Q: What does ML-DFT-HSE06 give for the (10-12) surface plane of ScLaTeO6 (P-31c) (from the bulk band edges)?
A: The E_vac − E_VBM is 8.06 eV.